Rough figures, taken from calculations and perturbed at random

- 4H-SiC, 1NN complex of O on the C sublattice with an interstitial H atom: approximate HSE06 +1/-1 level below the conduction band minimum 0.23 eV
- monoclinic HfO2 (space group P21/c), substitutional Sc on the Hf site and an interstitial F atom on neighbouring sites: approximate HSE06 (remark: Sc_Hf–F_i(0) can rearrange into a lower defect; the host may rearrange around Sc_Hf–F_i(0); Sc_Hf–F_i can rearrange into a lower defect; the host may rearrange around F_i(0); F_i can rearrange into a lower defect) binding energy in the neutral charge state 1.44 eV
- θ-Al2O3 (space group C2/m), substitutional Hf on the Al sublattice beside Ga in place of one Al atom: approximate HSE06 binding energy (positive if they attract) (Ga_Al(0) + Hf_Al(+1) → Ga_Al–Hf_Al(+1)) -0.55 eV
- Hf0.5Zr0.5O2 in hafnia's polar orthorhombic form, with Hf and Zr in alternate (001) planes, complex of nitrogen on the oxygen site and silicon at a hafnium site: approximate HSE06 (remark: N_O–Si_Hf(+7) may not be converged; N_O–Si_Hf(+5) has rearranged away from the named sites; N_O–Si_Hf(+5) may not be converged) position of the +7/+5 level above the VBM 0.5 eV
- silicon, In_Si-C_i complex: approximate HSE06 binding energy of the complex formed via In_Si(-1) + C_i(+1) → In_Si–C_i(0) 0.8 eV
- monoclinic ZrO2 (space group P21/c), Ta occupying one Zr site immediately neighbouring the Mg_Zr substitutional defect: approximate HSE06 pair binding energy (Mg_Zr(-2) + Ta_Zr(+1) → Mg_Zr–Ta_Zr(-1)) 0.18 eV
- alpha-quartz SiO2, Zr on Si's site next to interstitial H: approximate HSE06 binding energy evaluated at the conduction band's bottom 0.95 eV